Estimates, from a fitted model

Columns: ML-estimated band-gap energy [eV]; ML-estimated total thermal conductivity [W m⁻¹ K⁻¹]; ML-estimated volume per atom V₀ [Å^3]; ML-estimated indentation hardness [GPa]; ML-estimated linear thermal expansion coefficient [10⁻⁶/K]
Ca₀.₉Cd₀.₁F₂, 9.67, 4.1, 13.40, 2.0, 18.9
SbAs0.4P0.6, 0.62, 2.5, 24.9, 2.3, 11.1
K₂Sc₃AgSe₆, 1.62, 1.3, 24.7, 2.1, 16.6
Cu₀.₀₈Mn₀.₉₂H₄SO₅, 4.27, 1.4, 9.70, 1.8, 17.4
K₂TcH₉, 5.61, 2.1, 12.48, 1.0, 38.5
Cs₄KNaGa₂F₁₂, 8.56, 1.0, 17.94, 1.8, 30.3
Pr₅Cs₆O₄S₇, 3.28, 1.0, 28.1, 2.1, 17.0
YFeGe₂S₇ (No. 11), 1.65, 1.4, 21.7, 3.1, 11.0
Sr₀.₉₈Ba₀.₀₂La₂Se₄, 2.17, 1.2, 27.1, 2.4, 14.1
FeGa₂.₅₅Al₀.₄₅, 0.36, 4.1, 15.71, 6.2, 13.5
BaSmSe₃ (No. 19), 1.72, 0.8, 29.3, 2.1, 13.3
CsLuAl₁₂Ge₃S₂₃, 3.20, 1.1, 22.9, 3.3, 12.0
Cs₂Ag₂TiSe₄, 2.02, 0.50, 30.2, 1.7, 21.6
TlCd₄Ga₅Te₁₂, 1.53, 1.0, 31.6, 1.8, 9.5
TiCo₂PtO₆ (No. 12), 1.79, 4.0, 10.39, 9, 9.3
SnC (tin carbide), 1.62, 160, 15.80, 13, 4.3
Ga₂SnTe (No. 122), 0.62, 5.2, 29.4, 2.7, 7.8
Ga0.75In0.25As (F-43m), 1.08, 11, 23.8, 5.8, 6.2
NdSe₄AgGe, 1.76, 0.62, 25.2, 2.5, 11.8
Ba₂In₀.₅Al₁.₅O₅, 4.49, 1.7, 15.73, 5.9, 9.5
Cs₂CuBr₂Cl₂, 1.91, 0.67, 33.9, 0.9, 29.4
Na3GdBr5.1Cl0.9, 4.84, 0.8, 29.5, 0.66, 30.6
Cu₀.₉₅Ag₀.₀₅Br (No. 216), 2.97, 0.8, 23.6, 0.59, 15.0
Zn₀.₀₅Ga₀.₉Sb₀.₉₅Te₀.₁, 0.76, 6.7, 28.8, 4.0, 7.2
NaEuAsSe₄, 1.39, 0.8, 26.9, 1.2, 20.4
Cd₂TeSe, 1.44, 3.4, 30.5, 0.73, 4.6
Zn₂Co₂O₅, 1.77, 6.2, 10.03, 9, 9.4
Tm₂Co₂GeS₇, 1.42, 1.5, 19.69, 4.5, 10.6
Ga2GePbSe5.7S0.3, 2.00, 0.65, 25.9, 2.4, 10.4
V₃SiS₆, 0.53, 2.1, 17.13, 5.7, 12.6
MnWN₂, 1.11, 24, 10.15, 15, 6.7
Ba₀.₈₅Ca₀.₁₅NdGaO₄, 4.80, 2.1, 14.43, 7.1, 11.2